crystal  space group  method  birefringence value (Δn) at λ = 589 nm
C14H17ClO3Cr  P-1  ML-r²SCAN+rVV10 shifted to the HSE06 gap  0.111
Cu1 O8 P2 Ti1  R3m  ML-r²SCAN shifted to the HSE06 gap  0.098
Rb2PdBr6 (rubidium hexabromopalladate(IV))  P-31m  ML-r²SCAN+rVV10 shifted to the HSE06 gap  0.163
Ba1 H4 P1  Immm  ML-r²SCAN shifted to the HSE06 gap with spin–orbit coupling  0.221
K2H2TiO4  C2/m  ML-r²SCAN shifted to the HSE06 gap  0.104
Ba1 Be1 Nd2 O5  P21/c  ML-r²SCAN shifted to the HSE06 gap  0.027
H3 I1 O5  P21/c  ML-r²SCAN+rVV10 shifted to the HSE06 gap  0.148
C16H8F6O2  P21/c  ML-r²SCAN+rVV10 shifted to the HSE06 gap  0.50
H1 Na2 O2 Rb1  P2/m  ML-r²SCAN shifted to the HSE06 gap  0.031
Mn1 O52 Ti25  I-4  ML-r²SCAN+U shifted to the HSE06 gap  0.047
C7H4AgNO2S2  P21/c  ML-r²SCAN+rVV10 shifted to the HSE06 gap  0.53
As1 Ba6 Bi3  P21/c  ML-r²SCAN shifted to the HSE06 gap with spin–orbit coupling  0.249
Ge3 H2 O10 Pb1 V2  R-3m  ML-r²SCAN+U shifted to the HSE06 gap  0.030
CH3CuNa3O7V2  P21/m  ML-r²SCAN+rVV10 shifted to the HSE06 gap  0.149
C5Li4CoNO3P  P21/c  ML-r²SCAN+rVV10 shifted to the HSE06 gap  0.40
Al1 Li2 O4 Rh1  C2/m  ML-r²SCAN shifted to the HSE06 gap  0.238
Ge2 Mg1 Mn2 O16 Pt4  P1  ML-r²SCAN+U shifted to the HSE06 gap  0.29
B18H18I4S6  P1  ML-r²SCAN+rVV10 shifted to the HSE06 gap  0.148
RhRuF6  P312  ML-r²SCAN shifted to the HSE06 gap  0.194
MnScInTe3  P21/m  ML-r²SCAN shifted to the HSE06 gap with spin–orbit coupling  0.43
Hg2 O3 Sr1  Immm  ML-r²SCAN shifted to the HSE06 gap  0.30
Cu1 O6 Os1 Sr3  C2/c  ML-r²SCAN shifted to the HSE06 gap  0.55
C1 Mn1 Na3 P1 S7  P21/m  ML-r²SCAN+U shifted to the HSE06 gap  0.29
Ni15 O28  P-1  ML-r²SCAN+U shifted to the HSE06 gap  0.63